# Output of a DFT surrogate for possibly hypothetical materials

When the neutral Au vacancy in MnRhCuAu [No. 216] (Au-rich) is calculated with ML-r²SCAN, the formation energy is 1.42 eV.
We ran ML-r²SCAN on the neutral O vacancy in Ba2Hg3Pd7O14 [No. 12] (O-rich) and found that its formation energy is 1.71 eV.
We ran ML-r2SCAN+rVV10 on the neutral O vacancy in IAlO2 [No. 33] (O-rich) and found that its formation energy is 3.37 eV.
When a neutral O vacancy in SrMgIn2O5 [P21/m] (O-rich) is calculated with ML-r²SCAN, the formation energy is 4.40 eV.
We ran ML-r²SCAN on a neutral P vacancy in Ca3Pd3P2 [Pnma] (P-rich) and found that its formation energy is 3.06 eV.
When the neutral Ga vacancy in Li3Ga2 [No. 166] (Ga-rich) is calculated with ML-r²SCAN, the formation energy is 1.52 eV.
When a neutral O vacancy in KNiH9Ge2O10 [P-1] (O-rich) is calculated with ML-r2SCAN+U, the formation energy is 3.15 eV.
We ran ML-r²SCAN on the neutral La vacancy in La3YAl4 [No. 139] (La-rich) and found that its formation energy is 1.85 eV.
When the neutral Nb vacancy in Nb3W [No. 71] (Nb-rich) is calculated with ML-r²SCAN, the formation energy is 3.22 eV.
We ran ML-r²SCAN on the neutral N vacancy in LiTi7N8 [No. 47] (N-rich) and found that its formation energy is 2.85 eV.
We ran ML-r²SCAN on the neutral Ir vacancy in Ti2Ir [No. 136] (Ir-rich) and found that its formation energy is 4.34 eV.
We ran ML-r²SCAN on the neutral P vacancy in Rh8Ag5P4 [No. 65] (P-rich) and found that its formation energy is 3.61 eV.
We ran ML-r²SCAN on the neutral O vacancy in double perovskite Sr2LuSbO6 [No. 14] (O-rich) and found that its formation energy is 4.84 eV.
We ran ML-r²SCAN on the neutral O vacancy in MgIrO4 [No. 65] (O-rich) and found that its formation energy is 2.15 eV.
We ran ML-r²SCAN on the neutral O vacancy in Ru2SiO6 [No. 4] (O-rich) and found that its formation energy is 3.51 eV.
When the neutral Zr vacancy in zirconium tungstate [No. 31] (Zr-rich) is calculated with ML-r²SCAN, the formation energy is 15.87 eV.